CsCdF3 (#221), migration of the F vacancy, ion charge: -1, path: the easiest
functional: ML-r2SCAN on a learned potential's paths
diffusion energy barrier: 0.3 eV

Ac6Y4Si2Ir3Br10 (#164)
functional: ML-r2SCAN
formation enthalpy: -1.7 eV/atom

Sc3Y13O24 (#1)
functional: ML-HSE06
high-frequency dielectric constant: 3.6

Sr2GeTe3 (#36)
functional: ML-r2SCAN+rVV10
G: 15 GPa

SrSe (#62), migration of the Se vacancy, ion charge: -2, path: the easiest
functional: ML-r2SCAN+rVV10 on a learned potential's paths
diffusion energy barrier: 1.4 eV

Cu2AlBTe4 (#82)
functional: ML-r2SCAN
CBM effective mass: 0.5 m₀

Y6SeO12 (R-3)
functional: ML-r2SCAN
bulk modulus B: 156 GPa

Y2Nb3Al6C11 (#143)
functional: ML-r2SCAN+rVV10
bulk modulus B: 184 GPa